Estimates for ideal, clean interfaces

Q: What does ML-estimated r2SCAN+rVV10 give for CuAu(101) on LaAlO3(10−14) (rhombohedral perovskite structure) (remark: this method failed a lab check: a work of adhesion's change between two substrates)?
A: The work of separation is 1.18 J m⁻².

Q: What does ML-estimated r2SCAN+rVV10 give for orthorhombic CuTe (001) on a hexagonal Pt$_{2}$Ge (10$\bar{1}$0) substrate?
A: The work of separation is 0.97 J m⁻².

Q: What does ML-estimated r2SCAN+rVV10 give for Zr (0001) bonded to Pt-terminated PtCoO$_{2}$ (0001) (delafossite structure) (remark: this method has passed no lab check, and failed one on pairs that react)?
A: The work of separation is 6.91 J m⁻².

Task: estimate the ML-estimated r2SCAN+rVV10 result for I4/mmm Ba3In2O6(001) on I-43m Li3NbO4(100).
Answer: work of separation 0.99 J m⁻²

Task: estimate the ML-estimated r2SCAN+rVV10 result for cubic CdS (100) on a cubic Rb$_{2}$O (111) substrate.
Answer: work of separation 0.88 J m⁻²

Task: estimate the ML-estimated r2SCAN+rVV10 result for orthorhombic NbB (111) on a tetragonal ZnSb$_{2}$O$_{6}$ (100) substrate (remark: this method failed a lab check: work of separation).
Answer: work of separation 3.58 J m⁻²

Task: estimate the ML-estimated r2SCAN+rVV10 result for tetragonal Nb$_{5}$Te$_{4}$ (110) on a hexagonal LaCu$_{2}$ (0001) substrate.
Answer: work of separation 1.3 J m⁻²

Q: What does ML-estimated r2SCAN+rVV10 give for Fm-3m Cu(100) on Pa-3 FeS2(100) (remark: this method failed a lab check: work of separation)?
A: The work of separation is 1.77 J m⁻².

Task: estimate the ML-estimated r2SCAN+rVV10 result for cubic InTe (100) on a cubic Ca$_{3}$SnO (100) substrate (remark: this method failed a lab check: work of separation).
Answer: work of separation 0.84 J m⁻²

Task: estimate the ML-estimated r2SCAN+rVV10 result for TiO$_{2}$ (101) (I4$_{1}$/amd) on an orthorhombic SnWO$_{4}$ (010) substrate.
Answer: work of separation 0.37 J m⁻²

Q: What does ML-estimated r2SCAN+rVV10 give for Pd (001) bonded to Mo-terminated MoB$_{2}$ (0001) (rhombohedral MoB$_{2}$ structure) (remark: this method has passed no lab check, and failed one on pairs that react)?
A: The work of separation is 5.04 J m⁻².

Task: estimate the ML-estimated r2SCAN+rVV10 result for Al$_{3}$Sc (111) bonded to Mo-terminated Mo$_{3}$Si (110) (A15 structure) (remark: this method has passed no lab check, and failed one on pairs that react).
Answer: work of separation 3.84 J m⁻²

Task: estimate the ML-estimated r2SCAN+rVV10 result for Y (0001) bonded to LaAlO$_{3}$ (10$\bar{1}$0) (rhombohedral perovskite structure) (remark: this method failed a lab check: a work of adhesion's change between two substrates).
Answer: work of separation 1.91 J m⁻²

Task: estimate the ML-estimated r2SCAN+rVV10 result for cubic NdZn (100) on an orthorhombic Bi$_{2}$TeO$_{5}$ (100) substrate (remark: this method failed a lab check: work of separation).
Answer: work of separation 2.82 J m⁻²

Task: estimate the ML-estimated r2SCAN+rVV10 result for tetragonal TiAl$_{3}$ (001) on a cubic CaSe (100) substrate (remark: this method failed a lab check: work of separation).
Answer: work of separation 0.79 J m⁻²

Task: estimate the ML-estimated r2SCAN+rVV10 result for cubic HoTe (100) on a hexagonal Re (0001) substrate.
Answer: work of separation 2.28 J m⁻²

Q: What does ML-estimated r2SCAN+rVV10 give for orthorhombic V$_{2}$C (010) on a tetragonal CaWO$_{4}$ (101) substrate (remark: this method failed a lab check: work of separation)?
A: The work of separation is 1.68 J m⁻².

Q: What does ML-estimated r2SCAN+rVV10 give for trigonal Ge$_{2}$Sb$_{2}$Te$_{5}$ (0001) on an orthorhombic KCuO$_{2}$ (010) substrate?
A: The work of separation is 0.15 J m⁻².

Task: estimate the ML-estimated r2SCAN+rVV10 result for Ni(001) on MoSi2(001) (molybdenum disilicide structure) (remark: this method has passed no lab check, and failed one on pairs that react).
Answer: work of separation 4.94 J m⁻²

Task: estimate the ML-estimated r2SCAN+rVV10 result for hexagonal Pt$_{2}$Ge (10$\bar{1}$0) on a monoclinic HgCdO$_{2}$ (100) substrate (remark: this method failed a lab check: work of separation).
Answer: work of separation 1.83 J m⁻²

Q: What does ML-estimated r2SCAN+rVV10 give for hexagonal NbSi$_{2}$ (10$\bar{1}$1) on a rhombohedral NaHoS$_{2}$ (10$\bar{1}$1) substrate (remark: this method failed a lab check: work of separation)?
A: The work of separation is 1.18 J m⁻².

Q: What does ML-estimated r2SCAN+rVV10 give for cubic BaSnO$_{3}$ (100) on a cubic LiI (100) substrate?
A: The work of separation is 1.21 J m⁻².

Q: What does ML-estimated r2SCAN+rVV10 give for monoclinic MoO$_{2}$ (010) on a rhombohedral MgPdF$_{6}$ (01$\bar{1}$2) substrate (remark: this method failed a lab check: work of separation)?
A: The work of separation is 1.61 J m⁻².

Q: What does ML-estimated r2SCAN+rVV10 give for cubic Au (111) on a monoclinic Ba$_{2}$TiO$_{4}$ (10$\bar{1}$) substrate (remark: this method failed a lab check: work of separation)?
A: The work of separation is 0.92 J m⁻².

Task: estimate the ML-estimated r2SCAN+rVV10 result for cubic FeNi$_{3}$ (111) on a cubic K (111) substrate.
Answer: work of separation 1.23 J m⁻²

Q: What does ML-estimated r2SCAN+rVV10 give for tetragonal Gd$_{2}$BiO$_{2}$ (101) on a cubic AlAs (111)B substrate (remark: this method failed a lab check: work of separation)?
A: The work of separation is 1.52 J m⁻².

Q: What does ML-estimated r2SCAN+rVV10 give for TaN (10$\bar{1}$1) (P$\bar{6}$m2) on a monoclinic TaON (111) substrate (remark: this method failed a lab check: work of separation)?
A: The work of separation is 3.45 J m⁻².

Task: estimate the ML-estimated r2SCAN+rVV10 result for tetragonal HfSiS (001) on a triclinic HfZrO$_{4}$ (001) [baddeleyite (001)] substrate (remark: this method failed a lab check: work of separation).
Answer: work of separation 2.06 J m⁻²

Q: What does ML-estimated r2SCAN+rVV10 give for P42/mnm MgSb2O6(001) on P-3m1 SrMg2Bi2(10-11)?
A: The work of separation is 1.97 J m⁻².

Q: What does ML-estimated r2SCAN+rVV10 give for rhombohedral NaYS$_{2}$ (10$\bar{1}$4) on a tetragonal Bi$_{2}$OS$_{2}$ (001) substrate?
A: The work of separation is 0.81 J m⁻².

Q: What does ML-estimated r2SCAN+rVV10 give for tetragonal Co$_{2}$B (211) on a trigonal Ta$_{2}$C (0001) substrate?
A: The work of separation is 5.57 J m⁻².

Task: estimate the ML-estimated r2SCAN+rVV10 result for P63mc CdSe(11-20) on Pnma YAlO3(001).
Answer: work of separation 0.5 J m⁻²